Machine-learning estimates, not calculations

ML-HSE06 hybrid DFT gives the Ni_i–Va_O complex in rutile SnO2 (remark: shallow levels aren't counted) a (4+/3+) thermodynamic transition level above the valence band edge of 1.08 eV. surrogate HSE06 hybrid DFT gives the Na_Zr–As_Zr complex in monoclinic ZrO2 (remark: shallow levels aren't counted) a (4-/6-) thermodynamic transition level above the valence band edge of 5.16 eV. estimated HSE06 hybrid DFT gives the Be_In–As_O complex in bixbyite In2O3 in #206 an association energy for (As_O–Be_In)^× from As_O^• + Be_In′ (> 0 is attractive) of 1.89 eV. ML-predicted HSE06 hybrid DFT predicts that Ag interstitial migration in diamond-cubic C in #227 (q = +1) has a migration barrier of 2.33 eV. estimated HSE06 hybrid DFT gives the Va_Ga–C_P complex in GaP (remark: shallow levels aren't counted) a (3-/4-) thermodynamic transition level above the valence band edge of 2.11 eV. ML-HSE06 hybrid DFT gives N interstitial migration in zincblende ZnS in #216 (q = -3) a migration barrier of 1.67 eV. ML-estimated HSE06 hybrid DFT gives the I_O–Cl_O complex in ZnO an association energy for neutral pair from neutral constituents (> 0 is attractive) of -0.39 eV. ML-estimated r2SCAN meta-GGA gives Ta migration by the vacancy mechanism in TiN in Fm-3m (rock-salt, on N's site, paired with a vacancy of N) a migration barrier of 4.28 eV. ML-predicted HSE06 hybrid DFT gives Bi on Ge's site next to interstitial C in diamond-cubic Ge in Fd-3m an association energy for (Bi_Ge–C_i)′ from Bi_Ge^• + C_i′ + e⁻ (> 0 is attractive) of 0.73 eV. ML-HSE06 hybrid DFT gives a vacancy of B next to interstitial K in h-BN in P63/mmc an association energy for (Va_B–K_i)^× from Va_B′ + K_i^• (> 0 is attractive) of 3.18 eV. ML-predicted HSE06 hybrid DFT gives Au on C's site next to O on Si's site in 3C-SiC in F-43m an association energy for EF at the VBM (> 0 is attractive) of 1.5 eV. ML-HSE06 hybrid DFT predicts that the complex formed by a vanadium interstitial defect and a Ni interstitial defect in Si has an association energy for (Ni_i–vanadium_i)^× from Ni_i^× + vanadium_i^× (> 0 is attractive) of 0.42 eV. estimated HSE06 hybrid DFT gives the H_i–Si_S complex in 2H-MoS2 an association energy for neutral pair from neutral constituents (> 0 is attractive) of 1.72 eV. ML-predicted HSE06 hybrid DFT gives Be on Si's site next to C on O's site in HfSiO4 in I41/amd (remark: shallow levels aren't counted) a (5+/4+) thermodynamic transition level above the valence band edge of 0.86 eV. ML-HSE06 hybrid DFT predicts that the Be_i–Ta_Ga complex in GaN (remark: shallow levels aren't counted) has a (2+/+) thermodynamic transition level above the valence band edge of 2.94 eV. surrogate HSE06 hybrid DFT gives the Cr_i–Al_In complex in CuAu-type InGaAs2 (long-range-ordered alloy) (remark: shallow levels aren't counted) a (2+/+) thermodynamic transition level below the conduction band edge of 0.54 eV. ML-predicted HSE06 hybrid DFT predicts that Mo interstitial migration in cuprite Cu2O in #224 (q = 0) has a migration barrier of 0.76 eV. estimated HSE06 hybrid DFT gives Hf on Al's site next to Mn on Al's site in wurtzite AlN in P63mc (remark: shallow levels aren't counted) a (+/0) thermodynamic transition level above the valence band edge of 1.75 eV. ML-predicted HSE06 hybrid DFT gives As on Si's site next to Sn on Zr's site in ZrSiO4 in I41/amd an association energy for (As_Si–Sn_Zr)′′′ from As_Si′ + Sn_Zr′′ (> 0 is attractive) of -0.12 eV. ML-HSE06 hybrid DFT predicts that the H_i–Br_Te complex in CdTe has an association energy for (Br_Te–H_i)^× from Br_Te^• + H_i′ (> 0 is attractive) of 0.88 eV. surrogate HSE06 hybrid DFT gives the N_O–B_Ti complex in anatase (TiO2) (remark: shallow levels aren't counted) a (6+/4+) thermodynamic transition level above the valence band edge of 1.51 eV. estimated HSE06 hybrid DFT predicts that the C–vacancy pair moving on the O sublattice in wurtzite BeO in #186 (q = 0) has a migration barrier of 3.3 eV. ML-r2SCAN meta-GGA gives C interstitial migration in β-Si3N4 in #176 (q = -2) a migration barrier of 1.02 eV. surrogate r2SCAN meta-GGA predicts that the In–vacancy pair moving on the Hf sublattice in monoclinic HfO2 in #14 (q = -5) has a migration barrier of 2.34 eV.